Estimated by a model fitted to DFT

At the ML-predicted HSE06 level, the oxygen–copper complex (O_{i}–Cu_{i}) in baddeleyite-type HfO2 shows a binding energy (energy cost of separating the pair) for Cu_{i}^- + O_{i}^2- -> (Cu_{i}–O_{i})^3- of 0.13 eV.
At the ML-estimated HSE06 level, Be on In's site next to interstitial Mn in zinc-blende InP (space group F-43m) shows a binding energy (energy cost of separating the pair) for Be_{In}^- + Mn_{i}^2+ -> (Be_{In}–Mn_{i})^+ of 1.04 eV.